{"formula": "MoTe2(0001) [P63/mmc] with a PdF4(010) [Fdd2] overlayer", "xc": "ML-r2SCAN+rVV10 with HSE06 band edges", "hole barrier from PdF4 into MoTe2 [eV]": -1.82}
{"formula": "AgAlS2(101) [I-42d] deposited on MgF2(100) [P42/mnm], coincidence cell 2", "xc": "ML-r2SCAN+rVV10", "remark": "this method failed a lab check", "separation work [J m-2]": 0.63}